junction between Al₀.₈₁₂₅Ga₀.₁₈₇₅As₀.₈₇₅Sb₀.₁₂₅ and Si₁₋ₓGeₓ (x = 0.25), strained to In₀.₃₇₅Al₀.₆₂₅As (001) | ML-HSE06+SOC (remark: this method failed a lab check) | conduction band offset Ec(Si₀.₇₅Ge₀.₂₅) − Ec(Al₀.₈₁₂₅Ga₀.₁₈₇₅As₀.₈₇₅Sb₀.₁₂₅): -0.69 eV